compound; theory; remark; result
Co/GaN(0001) metal-semiconductor junction; ML-r2SCAN with HSE06 band edges; this method failed a lab check; Ec − EF at the interface 1.45 eV
a-Al2O3 with a Pt3Cd metal gate; ML-r2SCAN; "a learned potential made the glass; this method failed a lab check"; EWF 4.73 eV